Estimates, from a fitted model

# ML-estimated Debye temperature Θ_D [kelvin]; ML-estimated enthalpy of formation [eV per atom]
Sc0.07MnLu0.93Si 339 -0.63
AuCo4Ho 301 -0.26
Na0.57K0.43In5Se7 171 -0.72
Cu0.0168Ag0.0132TaS2 242 -1.2
Cd38Ba9 180 -0.26
Nb0.8Mo0.2B2 839 -0.67
Al18Cr2In3 365 -0.07
Mo13Ho 400 0.01